According to ML-HSE, Nb2N (P4/nmm, No. 129) has a predicted energy gap of 0.00 eV.
According to ML-HSE, Ba3Cu3SeO14P2 (P321, No. 150) has a predicted energy gap of 3.49 eV.
At the ML-HSE level, Ca2TcO4 (I4/mmm) shows a predicted energy gap of 2.77 eV.
According to ML-HSE, PdMnP2O7 (P-1, No. 2) has a predicted energy gap of 2.83 eV.
According to ML-HSE, Sc4SbAsSe2 (Cm, No. 8) has a predicted energy gap of 0.00 eV.
At the ML-HSE level, BiAlSr2S5 (Cmc21, No. 36) shows a predicted energy gap of 2.75 eV.
At the ML-HSE level, SmRb3P2S8 (P21, No. 4) (remark: 4f levels left out) shows a predicted energy gap of 3.24 eV.
At the ML-HSE level, InScGe3N4O3 (P-1, No. 2) shows a predicted energy gap of 3.38 eV.
At the ML-HSE level, Mn2SnSrO6 (Cmcm, No. 63) shows a predicted energy gap of 3.02 eV.
According to ML-HSE, Al(NH3)3F3 (P21/c) has a predicted energy gap of 7.66 eV.
According to ML-HSE, PdY4S3 (Cmmm, No. 65) has a predicted energy gap of 0.00 eV.
According to ML-G0W0 with spin-orbit coupling, Cd2Mg4As2S3 (R-3m, No. 166) has a predicted energy gap of 1.43 eV.
According to ML-HSE, C2O3F (P62, No. 171) has a predicted energy gap of 5.90 eV.
According to ML-HSE, C13H19NO7 (P21, No. 4) has a predicted energy gap of 5.30 eV.
At the ML-HSE level, Cr3NiGe4 (R3) shows a predicted energy gap of 0.00 eV.
According to ML-HSE, Sc2GeTe (R-3m, No. 166) has a predicted energy gap of 0.00 eV.
According to ML-HSE, Ni5Cu4Sr2O14 (Fmmm, No. 69) has a predicted energy gap of 0.00 eV.
At the ML-HSE level, Zn2YLiS4 (P-3m1, No. 164) shows a predicted energy gap of 2.97 eV.
According to ML-HSE, Sc4Se5S (F222, No. 22) has a predicted energy gap of 1.17 eV.
At the ML-HSE level, TaGaZn2N4 (Pbca, No. 61) shows a predicted energy gap of 3.63 eV.
According to ML-GW (G₀W₀@r2SCAN), SmSr2SbO6 (Fm-3m, No. 225) (remark: 4f levels left out) has a predicted energy gap of 6.19 eV.
According to ML-HSE, TiLa3Na2O3F8 (P1, No. 1) has a predicted energy gap of 3.13 eV.
According to ML-HSE, PrBr3 (P63/m, No. 176) (remark: 4f levels left out) has a predicted energy gap of 4.51 eV.
According to ML-HSE, KRb2F8 (P-1) has a predicted energy gap of 3.35 eV.